Machine-learning estimates, not calculations

estimated r²SCAN+rVV10 predicts that a film of R-3m B(01-12) on Fm-3m RbBr(100) has a separation work of 0.6 J m⁻².
estimated r²SCAN+rVV10 predicts that Pm-3m TiRu(111) on P63/mmc Nb2AlC(0001) has a separation work of 4.91 J m⁻².
estimated r²SCAN+rVV10 predicts that P4/mmm FeNi(100) on P4/nmm SnO(001) (remark: this method failed a lab check: work of separation) has a separation work of 1.52 J m⁻².
estimated r²SCAN+rVV10 predicts that a film of I41md NbAs(101) on C2/m TiO(201) has a separation work of 2.36 J m⁻².
estimated r²SCAN+rVV10 predicts that a film of P4/mmm MnPt(101) on Pm-3m VIr3(111) has a separation work of 4.87 J m⁻².
estimated r²SCAN+rVV10 gives a film of I4/mmm Sr2ZnN2(001) on Fm-3m CaF2(111) a separation work of 0.46 J m⁻².
estimated r²SCAN+rVV10 gives a film of Pnnm FeP2(001) on R-3c Fe2O3(01-12) a separation work of 1.93 J m⁻².
estimated r²SCAN+rVV10 predicts that a film of Fm-3m AgBr(100) on R-3m Ba3Nb2O8(01-12) has a separation work of 0.56 J m⁻².
estimated r²SCAN+rVV10 gives a film of P-3m1 Pr2O2S(0001) on Pnma YAlO3(110) a separation work of 1.22 J m⁻².
estimated r²SCAN+rVV10 predicts that a film of Pbca ZnSb(100) on I4/mmm K2MgH4(001) has a separation work of 0.31 J m⁻².
estimated r²SCAN+rVV10 gives a film of Fd-3m ZrMo2(100) on Fm-3m KF(100) (remark: this method failed a lab check: work of separation) a separation work of 0.91 J m⁻².
estimated r²SCAN+rVV10 gives Cmc21 BaMgF4(010) on P-43m Cu3TaTe4(100) a separation work of 0.41 J m⁻².
estimated r²SCAN+rVV10 predicts that Rh(111)/BaO-terminated cubic perovskite-structured BaSnO3(001) (remark: this method failed a lab check: a work of adhesion's change between two substrates) has an ideal work of separation (W_sep) of 0.93 J m⁻².
estimated r²SCAN+rVV10 predicts that a film of Pm-3m ThRh3(111) on Fm-3m ScSb(100) has a separation work of 2.35 J m⁻².
estimated r²SCAN+rVV10 predicts that a film of I4/mcm Pt3Ge(112) on Fm-3m Ca(110) has a separation work of 3.85 J m⁻².
estimated r²SCAN+rVV10 gives a film of I41/amd Sn(110) on Pm-3m NdHg(110) a separation work of 1.69 J m⁻².
estimated r²SCAN+rVV10 gives a film of P63/mmc Ta2GaC(0001) on P-6m2 MoP(0001) a separation work of 6.35 J m⁻².
estimated r²SCAN+rVV10 gives a film of P63/mmc Co(0001) on P63/mmc Sr(10-11) a separation work of 2.23 J m⁻².
estimated r²SCAN+rVV10 gives Mg(0001)/tugarinovite-structured MoO2(100) (remark: this method has passed no lab check, and failed one on pairs that react) an ideal work of separation (W_sep) of 1.87 J m⁻².
estimated r²SCAN+rVV10 gives Sr(111)/rock salt-structured ZrC(110) (remark: this method has passed no lab check, and failed one on pairs that react) an ideal work of separation (W_sep) of 2.39 J m⁻².
estimated r²SCAN+rVV10 gives a film of Pmmn TaNi3(010) on Cmc21 Mg2PN3(100) (remark: this method failed a lab check: work of separation) a separation work of 2.31 J m⁻².
estimated r²SCAN+rVV10 gives a film of P63/mmc Tc(10-11) on Fm-3m LiF(100) (remark: this method failed a lab check: work of separation) a separation work of 0.52 J m⁻².
estimated r²SCAN+rVV10 predicts that a film of P-6m2 WC(10-11) on Pm-3m TmIn3(110) has a separation work of 2.71 J m⁻².
estimated r²SCAN+rVV10 predicts that a film of P-62m CaP(10-10) on P-421m BaSe3(101) has a separation work of 1.19 J m⁻².